- Y2ZnO4 [P42/ncm]: ML-HSE06 estimated bandgap energy 3.6 eV
- UTl7In7Ga14I30Br2 [P2/m, No. 10]: ML-HSE06 estimated bandgap energy 1.4 eV
- Rb2NiSnSe4 [I4/mcm, No. 140]: ML-HSE06 estimated bandgap energy 2.3 eV
- Fr2BeSe2 [C2/m]: ML-HSE06 estimated bandgap energy 3.0 eV
- ZnMgTi2O6 [Pmc21, No. 26]: ML-HSE06 estimated bandgap energy 4.6 eV
- Te3WSe6O30 [Amm2, No. 38]: ML-evGW0 estimated bandgap energy 4.4 eV
- Y2PoS2 [Immm, No. 71]: ML-HSE06 estimated bandgap energy 2.2 eV
- Na9As3S10 [I4/mmm]: ML-DD-RSH-CAM with spin-orbit coupling estimated bandgap energy 3.7 eV
- Sr4Sb2O [I4/mmm, No. 139]: ML-HSE06 estimated bandgap energy 1.6 eV
- GeBrF3 [P21/m, No. 11]: ML-G0W0 with spin-orbit coupling estimated bandgap energy 7.6 eV
- CaGe2Cl6 [P21/c]: ML-HSE06+D3 estimated bandgap energy 4.7 eV
- AgBi2LiO2Se2 [P-4m2]: ML-HSE06 estimated bandgap energy 1.5 eV